Compound; Symmetry; Method; Remark; Result
monoclinic La4CSe3; P2/c; ML-r²SCAN; -; bulk modulus 72 GPa
tetragonal CeLaO2I2; P4mm; ML-r²SCAN+rVV10; -; predicted band gap 0.8 eV
orthorhombic Nb3Zr2Hf3N8 (001); Cmm2; an ML model of the study of adsorption in HSE06 (starting from r²SCAN+rVV10's structures); -; adsorption energy of S by HSE06 -1.9 eV
a-(La2O3)0.389(ZnO)0.611; -; ML-r²SCAN with HSE06's shift; "a learned potential made the glass; this method failed a lab check"; predicted Tauc gap 4.0 eV